Approximate values from a learned model for real and hypothetical materials:

crystal & symmetry & case & functional & remark & result \\
\hline
GeMg$_{3}$O$_{5}$ & Pmma, No. 51 & - & ML-DFT (r2SCAN) & - & average electron effective mass 0.40 m_0 \\
ClOPr & P4/nmm, No. 129 & O self-interstitial ($\mathrm{O_{i}}$) & ML-hybrid DFT (HSE06) & further charges may be stable; 4f levels left out & acceptor ionization energy (1-/0) 3.29 eV \\
LiPRb$_{2}$S$_{4}$ & Fddd, No. 70 & - & ML-r²SCAN, over all directions & - & average electron effective mass 1.01 m_0 \\
Ba4Al6Pb4SeO18 & I-43m & - & ML-DFT (r2SCAN) & - & shear modulus G 35.2 GPa \\